## NbSbO4 (space group Pna21), W on Nb's site
ML-r2SCAN with HSE06 band edges results
remark: further charges may be stable
donor level (+1/0) above Ev: 3.0 eV

## MgZnSi2P4 (space group I-4), Mn on Mg's site
ML-DD-RSH-CAM results
remark: further charges may be stable
donor level (+1/0) above Ev: 0.0 eV

## CdZn3Te4 (space group P-43m, no. 215), Mo atom occupying a Zn lattice site
ML-r2SCAN with HSE06 band edges results
remark: further charges may be stable
donor level (+1/0) above Ev: 0.8 eV

## InGa7O12 (space group P-1), interstitial H
ML-r2SCAN with HSE06 band edges results
remark: further charges may be stable
donor level (+1/0) above Ev: 3.9 eV

## GaAl7O12 (space group R-3, no. 148), Ti atom occupying a Ga lattice site
ML-DD-RSH-CAM results
remark: further charges may be stable
donor level (+1/0) above Ev: 5.0 eV

## selenium(VI) oxide (SeO3) (space group R-3c, no. 167), O-site vacancy
ML-DD-RSH-CAM results
remark: further charges may be stable
donor level (+1/0) above Ev: 2.6 eV

## Ta2RuPtSn2 (space group I-42d, no. 122), C atom occupying a Sn lattice site
ML-DD-RSH-CAM results
remark: further charges may be stable
donor level (+1/0) above Ev: 0.4 eV

## CdGa4As4S (space group R3m, no. 160), S-on-As antisite
ML-r2SCAN with HSE06 band edges results
remark: further charges may be stable
donor level (+1/0) above Ev: 1.3 eV